Estimates from a network trained on simulations for materials that may not exist:

| Crystal | Symmetry | Method | α_dir(589 nm) [per μm] |
|---|---|---|---|
| SnTe₃Zr | Pnma, No. 62 | ML-r2SCAN+rVV10 shifted to the HSE06 gap | 32.3 |
| Cs2KZn2F7 | Pnna | ML-r2SCAN shifted to the HSE06 gap | 0.0 |
| H₂₅Mo₂NOPbTe₉ | P1̄, No. 2 | ML-r2SCAN+rVV10 shifted to the HSE06 gap | 6.3 |
| Ba₂F₁₀RbV₂ | P1, No. 1 | ML-r2SCAN+U shifted to the HSE06 gap | 0.0 |
| CaGa2As2O7 | R32 | ML-r2SCAN shifted to the HSE06 gap | 0.0 |
| F₁₀K₂OSb₂ | P2₁/c, No. 14 | ML-r2SCAN shifted to the HSE06 gap | 0.0 |
| Al₄As₂SeSn | I4̄2m, No. 121 | ML-r2SCAN+rVV10 shifted to the HSE06 gap | 0.7 |
| CsO₃Ta | Pnma, No. 62 | ML-r2SCAN shifted to the HSE06 gap | 0.0 |
| Pd₂S₃ | Pmmn, No. 59 | ML-r2SCAN shifted to the HSE06 gap | 6.5 |
| ordered Cs₂Si₀.₅Sn₀.₅S₃ | P2₁, No. 4 | ML-r2SCAN+rVV10 shifted to the HSE06 gap | 0.0 |
| Zn7Pd4O15 | Pc | ML-r2SCAN shifted to the HSE06 gap | 0.1 |
| Sb₂SnZn | I4̄2d, No. 122 | ML-r2SCAN+rVV10 shifted to the HSE06 gap | 37.8 |
| ordered Ca₂In₁.₂₅Al₀.₇₅O₅ | P1, No. 1 | ML-r2SCAN+U shifted to the HSE06 gap | 0.0 |
| O₆Si₂V | Pbca, No. 61 | ML-r2SCAN+U shifted to the HSE06 gap | 0.0 |
| Cr₂Te₆Zn₃ | R3, No. 146 | ML-r2SCAN shifted to the HSE06 gap+SOC | 20.2 |
| NiZnTiO4 | P4122 | ML-r2SCAN shifted to the HSE06 gap | 0.0 |